# Estimates from a network trained on simulations for known or invented materials (not calculations)

Task: estimate the ML-r2SCAN+U result for Cu<sub>2</sub>CoSn<sub>3</sub>(PO<sub>4</sub>)<sub>6</sub> (space group No. 1).
Answer: compression modulus 111 GPa

Task: estimate the ML-HSE06 result for Mg<sub>3</sub>Mn<sub>2</sub>O<sub>5</sub> (102) (space group No. 139) (from the bulk band edges).
Answer: valence band maximum below the vacuum level 4.35 eV